Machine-learning estimates for known or invented materials (not calculations).

ML-r2SCAN+U predicts that NiO₂₄P₆Ti₄ (space group R3̄, No. 148) has an estimated band gap of 3.20 eV.

ML-r2SCAN meta-GGA gives Nb5PdZn4 (space group P4/mmm) a bulk modulus of 160 GPa.

an ML model of a dielectric-dependent hybrid + SOC predicts that Ba0.5Pb0.5HfO3/PbZr0.75Sn0.25O3 on PrScO3(001) (remark: this method failed a lab check) has a hole barrier from the first layer into the second of -0.15 eV.

ML-r2SCAN meta-GGA gives MoIr on a Ga₂AsSb(001) substrate an interface energy of 1.08 J/m².

ML-r2SCAN+rVV10 gives R-3m BaSiF6(10-10) on F-43m ZnSe(100) (remark: this method failed a lab check) a work of separation of 0.34 J/m².

ML-r2SCAN meta-GGA predicts that Cu₂O₇W₂ (space group P1̄, No. 2) has a shear modulus of 28.7 GPa.

ML-r2SCAN meta-GGA gives Ba2Mo4InGa3 (space group P-4m2) a shear modulus of 29.5 GPa.

ML-r2SCAN meta-GGA predicts that amorphous Mo57Ni25P18 (remark: a learned potential made the glass; the modulus is about 15% above a fully relaxed glass's) has a Young's modulus of 181 GPa.

ML-r2SCAN+rVV10 predicts that the Y(0001)/B-terminated ScB₂(112̄1) interface (remark: this method failed a lab check) has a work of separation of 4.07 J/m².

ML-r2SCAN meta-GGA gives Y3Lu2Bi8Sb12Rh30 (space group Imm2) a formation energy of -0.54 eV per atom.

ML-r2SCAN+rVV10 predicts that the (001) surface plane of AlAs₂BeNa (space group I4̄m2, No. 119) has an ionization energy of 2.71 eV.

ML-r2SCAN+rVV10 gives CaMoO₄ (calcium molybdenum oxide) (space group P4/mmm, No. 123) an estimated band gap of 2.32 eV.

ML-DFT (PBEsol) predicts that Au₄Ta₃ (space group I4/mmm, No. 139) has a shear modulus of 65 GPa.

ML-r2SCAN meta-GGA predicts that the (001) surface plane of Ge₂Ti₂Y (space group I4/mmm, No. 139) has a work function of 2.78 eV.

ML-r2SCAN meta-GGA gives CsLi₂Sb (space group Fm3̄m, No. 225) (remark: without LO-TO splitting) a highest zone-center phonon of 312 cm⁻¹.

ML-r2SCAN meta-GGA gives BaTi4O9 (space group P4/n) (at 300 K) an isotopically pure lattice thermal conductivity of 3.4 W/(m K).

ML-HSE06 + SOC predicts that the AlGaN (93.75% Al)/InGaN (25% In) heterojunction, (0001) orientation, at the in-plane lattice constant of GaN (remark: this method failed a lab check) has an electron barrier from the first layer into the second of -1.58 eV.

ML-r2SCAN+rVV10 gives bilayer CdI (remark: this method failed a lab check) a work of separation of 0.198 J/m².

ML-r2SCAN+rVV10 with HSE06 band edges predicts that the W(110)/Sr-terminated SrHfO₃(010) interface has an electron barrier of 1.61 eV.

ML-r2SCAN+rVV10 with HSE06 band edges gives rhombohedral RbNdS₂(101̄4)/rhombohedral RbSmO₂(0001) (remark: 4f levels left out) a valence offset (film less substrate) of -2.20 eV.

ML-HSE06 hybrid DFT predicts that Br₄InKNa₂ (space group P2/m, No. 10) has an estimated band gap of 3.47 eV.

ML-r2SCAN meta-GGA predicts that the Co–Ni exchange defect in Co₃Ni (space group P4/mmm, No. 123) (charge: 0) has an energy to exchange two nearby atoms of 0.08 eV.

an ML model of a learned potential predicts that amorphous Ge₀.₁₈Si₀.₁₁As₀.₃₅Se₀.₀₅S₀.₃₁ has a density of 3.44 g/cm³.

ML-r2SCAN meta-GGA predicts that Na on an InAs(001) substrate has an interface energy of -0.92 J/m².

ML-r2SCAN+rVV10 predicts that Br₂CeCl₄K₂ (space group C2/m, No. 12) has a formation energy of -2.19 eV per atom.

ML-r2SCAN meta-GGA gives V_Si (q = 0) in NiSi₃Tm₂ (space group Fmmm, No. 69) (in the silicon-rich limit) a formation energy of 2.31 eV.

ML-r2SCAN meta-GGA gives amorphous Hf₀.₆₁Ta₀.₂₇Al₀.₁₂O₂.₀₇₅ (remark: a learned potential made the glass) a static dielectric constant of 17.8.

ML-r2SCAN meta-GGA predicts that SnHg6Ge2Te12 (space group P-421m) has a hole mass of 0.58 m_e.

an ML model of a learned potential predicts that amorphous Si₀.₆₃Y₀.₂₁Al₀.₁₆O₁.₈₁₅ has a density of 2.91 g/cm³.

ML-r2SCAN with HSE06 band edges predicts that V_S in Ba₃MnS₆Th (space group R3̄c, No. 167) (in the growth environment that most promotes this defect) (remark: further charges may be stable) has a formation energy with Fermi level in mid gap of 1.34 eV.

ML-r2SCAN meta-GGA predicts that LaSe on a F-terminated diamond(001) substrate has an interface energy of -3.13 J/m².

ML-r2SCAN meta-GGA predicts that BiS₂ (bismuth disulfide) (space group C2/m, No. 12) has an estimated band gap of 1.36 eV.